Predictions of a model fitted to DFT for known or invented materials:

Formula & Symmetry & Theory & Remark & Result \\
\hline
CsErTe2 & R-3m & ML-HSE06 & 4f levels left out & estimated E_gap 1.90 eV \\
AgIr3Au2O12 & P-1 & ML-r²SCAN & - & bulk modulus B0 144 GPa \\